Formula; Space group; Method; Result
Cu6PbSe4SrTe4; P-3c1, #165; ML-r2SCAN; shear modulus 15.2 GPa
AlN (10-10)/Na3P (0001) interface; -; ML-r2SCAN+rVV10 with HSE06 band edges; valence offset (film less substrate) -1.86 eV